## ZnBiO5P (space group P-1)
ML-r²SCAN results
remark: without LO-TO splitting
top zone-centre optical mode: 1062 1/cm

## Zr2O9As2 (space group Imm2)
ML-r²SCAN results
remark: without LO-TO splitting
top zone-centre optical mode: 973 1/cm

## Ba6Te3Se2O (space group C2/m)
ML-r2SCAN+rVV10 results
remark: without LO-TO splitting
top zone-centre optical mode: 229 1/cm

## TiZr5Hf6Zn12O36 (space group P-3m1)
ML-r²SCAN results
remark: without LO-TO splitting
top zone-centre optical mode: 775 1/cm

## Li2Bi2Te2PtF8 (space group P4_2/mnm)
ML-r²SCAN results
remark: without LO-TO splitting
top zone-centre optical mode: 492 1/cm

## Ca4NaB3N6 (space group Im-3m)
ML-r²SCAN results
remark: without LO-TO splitting
top zone-centre optical mode: 1754 1/cm

## InFeMg3N4 (space group P6_3mc)
ML-r2SCANh results
remark: without LO-TO splitting
top zone-centre optical mode: 729 1/cm

## DyRbO2 (space group Pma2)
ML-r²SCAN results
remark: without LO-TO splitting
top zone-centre optical mode: 518 1/cm

## SnSc2YB (space group P4/mmm)
ML-r²SCAN results
remark: without LO-TO splitting
top zone-centre optical mode: 505 1/cm

## Hg3Sn3Cu6Po8Te4 (space group P1)
ML-r2SCAN+rVV10 results
remark: without LO-TO splitting
top zone-centre optical mode: 190 1/cm

## Mo5ZnSrAs2Cl2O21 (space group P1)
ML-r²SCAN results
remark: without LO-TO splitting
top zone-centre optical mode: 1022 1/cm

## Sn6Cd21Zn3P4O40 (space group P2_1/c)
ML-r²SCAN results
remark: without LO-TO splitting
top zone-centre optical mode: 994 1/cm

## In5Te3 (space group I4/mcm)
ML-r2SCAN+rVV10 results
remark: without LO-TO splitting
top zone-centre optical mode: 145 1/cm

## ZnTiB2O6 (space group C2/c)
ML-r²SCAN results
remark: without LO-TO splitting
top zone-centre optical mode: 1192 1/cm

## Ge4Se3O (space group P-1)
ML-r2SCAN+rVV10 results
remark: without LO-TO splitting
top zone-centre optical mode: 488 1/cm

## Ti2Eu2LiSi4B2 (space group I-4m2)
ML-r²SCAN results
remark: without LO-TO splitting
top zone-centre optical mode: 751 1/cm

## GaAlLu2Se6 (space group P2_1)
ML-r2SCAN+rVV10 results
remark: without LO-TO splitting
top zone-centre optical mode: 380 1/cm

## Al2Co4CAs (space group P4mm)
ML-r²SCAN results
remark: without LO-TO splitting
top zone-centre optical mode: 656 1/cm

## VTaInO6 (space group C2/c)
ML-r2SCAN+U results
remark: without LO-TO splitting
top zone-centre optical mode: 788 1/cm

## BaSrCu2O4 (space group Amm2)
ML-r²SCAN results
remark: without LO-TO splitting
top zone-centre optical mode: 589 1/cm

## Na6TeO6 (space group R-3)
ML-r²SCAN results
remark: without LO-TO splitting
top zone-centre optical mode: 636 1/cm

## RhSmSe3 (space group Pnma)
ML-HSEsol results
remark: without LO-TO splitting
top zone-centre optical mode: 256 1/cm

## HgSnRb2As2 (space group Pmc2_1)
ML-r2SCAN+rVV10 results
remark: without LO-TO splitting
top zone-centre optical mode: 207 1/cm

## BaScN4 (space group Pm)
ML-r2SCAN+rVV10 results
remark: without LO-TO splitting
top zone-centre optical mode: 1703 1/cm